| compound | symmetry | method | result |
|---|---|---|---|
| TaNb12Sb3 | Pmmm | ML-r2SCAN | interband ε2 (0.5 eV) 111 |
| Li2PdRhF8 | Cmmm | ML-r2SCAN | estimated least direct gap 0.56 eV |